# Properties predicted by machine learning for real and hypothetical materials (not calculations)

Calculations on orthorhombic Al<sub>3</sub>Ca [#62] with ML-r2SCAN meta-GGA yield a bulk resistivity at room temperature of 27.3 micro-ohm cm. Calculations on Ti2GaC [P63/mmc] with ML-r2SCAN meta-GGA yield a bulk resistivity at room temperature of 14.4 micro-ohm cm. With ML-DFT (PBEsol), we obtain for orthorhombic Sc<sub>5</sub>Ac<sub>3</sub>BrN<sub>7</sub> [#65] a bulk resistivity at room temperature of 47 micro-ohm cm. Calculations on hexagonal RhMnP [#189] with ML-r2SCAN meta-GGA yield a bulk resistivity at room temperature of 94 micro-ohm cm. Calculations on triclinic Mg<sub>3</sub>Ti<sub>2</sub>CoGe<sub>5</sub>Au<sub>4</sub> [#2] with ML-r2SCAN meta-GGA yield a bulk resistivity at room temperature of 69 micro-ohm cm. With ML-DFT (PBEsol), we obtain for monoclinic TaTiC [#12] a bulk resistivity at room temperature of 25.9 micro-ohm cm. With ML-r2SCAN meta-GGA, we obtain for orthorhombic Y<sub>5</sub>As<sub>4</sub> [#64] a bulk resistivity at room temperature of 84 micro-ohm cm. Calculations on orthorhombic Sc<sub>2</sub>Zr<sub>4</sub>Ge<sub>7</sub> [#31] with ML-r2SCAN meta-GGA yield a bulk resistivity at room temperature of 50 micro-ohm cm. Calculations on Hf3Ti6V2Ge4B8Ru [Pm-3m] with ML-PBEsol + spin-orbit coupling yield a bulk resistivity at room temperature of 59 micro-ohm cm. With ML-DFT (PBEsol), we obtain for orthorhombic V<sub>2</sub>TaSi<sub>6</sub> [#21] a bulk resistivity at room temperature of 32.7 micro-ohm cm. Calculations on hexagonal NiFe<sub>3</sub>Y<sub>6</sub> [#187] with ML-r2SCAN meta-GGA yield a bulk resistivity at room temperature of 147 micro-ohm cm. With ML-r2SCAN meta-GGA, we obtain for NdRh2Si2 [I4/mmm] a bulk resistivity at room temperature of 19.0 micro-ohm cm.